Surrogate-model predictions

According to ML-r²SCAN+rVV10, a hexagonal Zr5Al3C (0001)/SnSe (100) [Pnma] stack (remark: this method failed a lab check: work of separation) has an ideal work of separation (W_sep) of 1.92 J/m².
At the ML-r²SCAN+rVV10 level, Im-3m Mo(111) on P-3m1 Pd3P2S8(0001) (remark: this method failed a lab check: work of separation) shows an ideal work of separation (W_sep) of 2.27 J/m².
At the ML-r²SCAN+rVV10 level, a cubic Laves phase MgCu2 (111)/cubic PbS (111) stack (remark: this method failed a lab check: work of separation) shows an ideal work of separation (W_sep) of 1.61 J/m².
At the ML-r²SCAN+rVV10 level, TiN (001) in contact with ZrSiO4 (101) (zircon structure) (remark: this method failed a lab check: a work of adhesion's change between two substrates) shows a separation work of 1.26 J/m².
According to ML-r²SCAN+rVV10, a GdFeO3-type SrRuO3 (010)/cubic PtP2 (100) stack (remark: this method failed a lab check: work of separation) has an ideal work of separation (W_sep) of 2.35 J/m².
At the ML-r²SCAN+rVV10 level, Pnma SrNbO3(010) on I41md TaAs(001) shows an ideal work of separation (W_sep) of 3.31 J/m².
According to ML-r²SCAN+rVV10, a cubic Pd3Sn (100)/tetragonal Sr2ZnN2 (001) stack (remark: this method failed a lab check: work of separation) has an ideal work of separation (W_sep) of 1.54 J/m².
According to ML-r²SCAN+rVV10, a tetragonal Zr2Ni (110)/body-centered cubic Nb (111) stack has an ideal work of separation (W_sep) of 3.75 J/m².